Estimates, from a fitted model

# ML-estimated bulk modulus B [GPa]; ML-estimated thermal expansion coefficient [10⁻⁶/K]
LaPtO<sub>3</sub>, 179, 10
EuRhSn<sub>3</sub>, 68, 15
Zr<sub>1.42</sub>Ni<sub>2</sub>Sn<sub>1.58</sub>, 138, 11
Ga<sub>0.67</sub>Fe<sub>0.33</sub>O<sub>2</sub>H [Pmn2<sub>1</sub>], 140, 9
Ta<sub>2</sub>LuCCu<sub>2</sub>, 170, 8
Rb<sub>3</sub>Mg<sub>3</sub>Cr<sub>2</sub>Br<sub>15</sub>, 16.9, 27
TaMo<sub>3</sub>S<sub>4</sub>, 111, 10
Ti0.35Fe1.65O3 [R-3], 195, 9
Nb<sub>3</sub>Ge<sub>2</sub>, 185, 9
KFeGeO4, 53, 12
Ca2FeH6, 62, 16
Sr(HO)<sub>2</sub>, 31.8, 14
KV2FeAg2S8, 32.2, 17
MgB1.71C0.29, 142, 7.1
ZnAg<sub>2</sub>C<sub>4</sub>N<sub>4</sub>, 20.1, 16
La<sub>2.98</sub>Sr<sub>0.02</sub>Gd<sub>5</sub>O<sub>12</sub>, 132, 11